- ZrPdSr (Pmmn): ML-r²SCAN C13 27 GPa